Estimates for ideal, clean interfaces

{"compound": "Pnma Sn₂S₃(001) on Fm-3m BaF₂(111)", "method": "surrogate r2SCAN+rVV10", "work of separation [J/m²]": 0.3}
{"compound": "Fm-3m Fe₃Al(100) on P6₃/mmc CrSb(10-10)", "method": "surrogate r2SCAN+rVV10", "work of separation [J/m²]": 3.23}
{"compound": "P6₃/mmc Er(0001) on I4/mcm Hf₂Ge(112)", "method": "surrogate r2SCAN+rVV10", "work of separation [J/m²]": 3.03}
{"compound": "Ce(001) on top of BaWO₄(001)", "method": "surrogate r2SCAN+rVV10", "remark": "this method failed a lab check: a work of adhesion's change between two substrates", "work of separation [J/m²]": 1.03}
{"compound": "I4/mcm Co₂B(101) on R-3c Zr₃O(11-23)", "method": "surrogate r2SCAN+rVV10", "work of separation [J/m²]": 4.57}
{"compound": "Fm-3m TaN(100) on P-3m1 SrMg₂N₂(10-11)", "method": "surrogate r2SCAN+rVV10", "remark": "this method failed a lab check: work of separation", "work of separation [J/m²]": 1.43}
{"compound": "Fm-3m LaSb(100) on Fm-3m Rh₂P(111)", "method": "surrogate r2SCAN+rVV10", "work of separation [J/m²]": 1.91}
{"compound": "Fd-3m ZnAl2O4(110) on Cmc21 Sr2Nb2O7(010)", "method": "surrogate r2SCAN+rVV10", "work of separation [J/m²]": 1.19}
{"compound": "Rh(111) on top of LiGaO₂(100)", "method": "surrogate r2SCAN+rVV10", "remark": "this method failed a lab check: a work of adhesion's change between two substrates", "work of separation [J/m²]": 2.07}
{"compound": "Im-3m Ta(110) on Cmcm FeAl6(111)", "method": "surrogate r2SCAN+rVV10", "work of separation [J/m²]": 3.82}
{"compound": "Pna21 ZnSiN2(010) on R-3m Sb2Te3(0001)", "method": "surrogate r2SCAN+rVV10", "work of separation [J/m²]": 0.45}
{"compound": "Fd-3m LuIr₂(111) on Pmmn Cu₃Ge(100)", "method": "surrogate r2SCAN+rVV10", "work of separation [J/m²]": 3.62}